Neither calculated nor measured, every value below is a machine-learned model's estimate of what the named method would find. Some random noise has been added.

Within the ML-estimated r2SCAN+rVV10 approximation, the relaxed separation energy per unit area for the Pd(001)/PdCoO2(01-12) interface after the addition of zirconium at an areal density of 10.2 nm^-2 (remark: this method has passed no lab check, and failed one on pairs that react) takes the value 3.34 J/m².
The ML-estimated r2SCAN result for the impurity-modified work of separation of Ag(111)/corundum-structured Al2O3(0001) with hydrogen at a dose of 7.3e14 cm^-2 between film and substrate (remark: not checked against measurements) is 0.1 J/m².
Method: ML-estimated r2SCAN+rVV10; property: relaxed separation work; structure: the TiAl(101)/Hf-terminated SrHfO3(101) junction incorporating 5.3 atoms/nm² of fluorine (remark: this method failed a lab check: a work of adhesion's change between two substrates); value: 0.7 J/m².
The ML-estimated r2SCAN+rVV10 functional places the work of separation (relaxed, with the impurity staying on whichever surface gives the lower energy) for In(101) deposited over 1/2 ML of boron on Mo-terminated SrMoO3(001) (remark: this method has passed no lab check, and failed one on pairs that react) at about 1.2 J/m².
The ML-estimated r2SCAN prediction for the work of separation (relaxed, with the impurity staying on whichever surface gives the lower energy) of Cu(111) deposited over silicon at 6.1 atoms per nm² on LiNbO3(11-20) (remark: not checked against measurements) is about 1.0 J/m².
Modelling the Ir(001)/LaAlO3(11-20) stack with 1.2e15 oxygen atoms per square centimetre between the layers (remark: not checked against measurements) with ML-estimated r2SCAN, one finds that the relaxed work of adhesion is 0.6 J/m².
In ML-estimated r2SCAN+rVV10, the work of adhesion (energy per area to part the interface into relaxed surfaces, leaving the impurity where the energy is lower) associated with the Au(001)/IrO2(100) stack with 0.90 ML of chlorine between the layers (remark: this method has passed no lab check, and failed one on pairs that react) is 1.82 J/m².
For reference, the ML-estimated r2SCAN+rVV10 relaxed separation work for TaN-terminated Ta2N(11-21) coated with Mo(110), with 9.8 phosphorus atoms per square nanometre at the boundary (remark: this method has passed no lab check, and failed one on pairs that react) is about 3.19 J/m².
For Sb(0001) on S-terminated Ti2SC(0001) with hydrogen at 0.86 monolayer coverage between them (remark: this method has passed no lab check, and failed one on pairs that react), ML-estimated r2SCAN+rVV10 gives the relaxed adhesion energy (work per area to split the interface, minimized over which surface keeps the impurity) as 0.28 J/m².
Next is a layer of Pd(111) on a substrate of MoO2(100) with 11.0 atoms/nm² of nitrogen sandwiched between them (remark: this method has passed no lab check, and failed one on pairs that react), where ML-estimated r2SCAN+rVV10 puts the work of separation after relaxation at 0.35 J/m².
Turning to the Ga(010)/Sr-terminated SrVO3(001) boundary decorated with 5.5 atoms/nm² of boron (remark: not checked against measurements), the ML-estimated r2SCAN relaxed work of separation (impurity left on the energetically preferred surface) amounts to 1.27 J/m².
The ML-estimated r2SCAN+rVV10 data give the work of separation after relaxation for a layer of Nb(110) on a substrate of MgO(001) with 7.1e14 atoms/cm² of chlorine sandwiched between them (remark: this method failed a lab check: a work of adhesion's change between two substrates) as 0.4 J/m².
